# Values estimated by a neural network for real and hypothetical materials (not first-principles results)

BaPdSb (I41md) | ML-r2SCAN meta-GGA | shear modulus 24 GPa
interface of indium arsenide with In0.375Al0.1875Ga0.4375As0.6875P0.3125, (001) orientation, at the in-plane lattice constant of GaSb | ML-HSE06+SOC (remark: this method failed a lab check) | electron barrier from the first layer into the second 0.4 eV